These calculated values have been blurred a little, so none is exact.

Applied to Zn incorporated on the Al sublattice next to Ga incorporated on the Al sublattice in 2H-aluminum nitride, approximate r2SCAN gives the lowest energy found relative to the nearest pair (charge -1, 4.37 Å apart) as 0.15 eV.
Q: What is the approximate PBE0 binding energy (positive if they attract) (N_O(+2) + N_O(+2) → N_O–N_O(+4)) for N incorporated on the O sublattice next to N incorporated on the O sublattice in sapphire (alumina) (remark: N_O–N_O(+4) may not be converged; the host may rearrange around N_O–N_O(+4))? A: 2.47 eV.
For reference, the approximate HSE06 binding energy (positive if they attract) (between neutral defects) for Sn incorporated on the In sublattice next to Be incorporated on the In sublattice in zinc-blende indium phosphide (F-43m, No. 216) is 1.63 eV.
The binding energy (positive if they attract) (La_Hf(-1) + La_Hf(-1) → La_Hf–La_Hf(-2)) for La on Hf's site next to La on Hf's site in monoclinic HfO2 (P21/c), according to approximate r2SCAN, is -0.31 eV.
Estimated upper bound on the migration barrier (within the (0 1 0) plane) for vacancy-assisted diffusion of substitutional C on O sites in polar orthorhombic hafnium oxide (Pca21, No. 29, net charge 0) (approximate r2SCAN): about 1.99 eV.
In approximate r2SCAN, the segregation energy (from the interior of In0.5Al0.5As) associated with N in place of As at the interface of In0.5Al0.5As on In0.5Ga0.5As(001) (0.72×10¹⁴ per cm²) is 0.01 eV.
Using approximate r2SCAN+rVV10 with HSE06 band edges, we find that the valence offset (film less substrate) for 4H silicon carbide (11-20) grown on potassium fluoride (100) [Fm-3m] is 6.0 eV.
Approximate LDA (VASP, on a learned potential's structure) | Ru (10-15) GB structure 2 with O_i at site 3 | segregation energy per defect | -2.38 eV
The approximate HSE06 with spin–orbit coupling result for the segregation energy from the bulk of a-Ti0.50Si0.50/Si (contact sample 3, dopant: In_Si, plane 4, site 4, NN: 4 Si) is about -1.02 eV.
Note on interstitial Cu at the Si0.75Ge0.25/Si(110) interface (incorporated dose: 1.19x10^14 at/cm2) (remark: the alloy is an ordered stand-in): segregation energy (from the interior of Si0.75Ge0.25) with approximate r2SCAN is -0.13 eV.
For Si incorporated on the B sublattice next to O incorporated on the N sublattice in h-boron nitride (P63/mmc, No. 194), the transition level above valence band (+1/0) at the approximate PBE0 level of theory is 2.97 eV.
System: P incorporated on the N sublattice next to Fe incorporated on the Ga sublattice in wurtzite gallium nitride (P63mc, No. 186); functional: approximate r2SCAN; transition level above valence band (+1/0): about 0.7 eV.
The value we adopt for the approximate r2SCAN+rVV10 with HSE06 band edges hole barrier from the lower sheet into the upper of a vertical yttrium oxyiodide/tungsten disulfide heterostructure of monolayers (remark: this method failed a lab check: barrier for holes) is 0.87 eV.
